Predictions of a model fitted to DFT.

| Formula | Space group | System | Functional | Remark | Result |
|---|---|---|---|---|---|
| wurtzite-stannite Cu₂HgSiS₄ | - | substitutional Ni on the Cu site, at the allowed chemical potentials that minimize its formation energy | ML-r²SCAN with HSE06 band edges | further charges may be stable | formation energy with Fermi level in mid gap 0.55 eV |
| triclinic Lu₂PtTe | P1 | - | ML-r2SCAN meta-GGA | - | estimated band gap 0.00 eV |
| ScAl₃(110)/SrCO₃(100) interface | - | - | ML-r²SCAN+rVV10 with HSE06 band edges | this method failed a lab check | electron barrier 1.61 eV |
| trigonal KRb₃Np₂Te₆Se | P3 | - | ML-r²SCAN+rVV10 | - | bulk modulus 20.2 GPa |